Machine-learning estimates, not calculations

With ML-estimated r²SCAN, we obtain for vanadium interstitial migration in GeO2 [#152] (α-quartz, net charge +5) a migration barrier of 1.2 eV.
Calculations on a pair made of a Li dopant on an Al site and a Ta dopant on an Al site (Li_Al–Ta_Al) in w-AlN with estimated HSE06 yield a pair binding energy ((Li_Al–Ta_Al)^- from Li_Al^2- + Ta_Al^+, energy cost of separating the pair) of 1.38 eV.
With ML-estimated HSE06, we obtain for a pair made of the C interstitial and the Cl interstitial (C_i–Cl_i) in beta-Ga2O3 [#12] (remark: shallow levels aren't counted) an acceptor ionization energy (−/0) of 3.78 eV.
With estimated r²SCAN, we obtain for Te interstitial migration in HfO2 [#29] (polar orthorhombic, net charge +6) a migration barrier of 2.79 eV.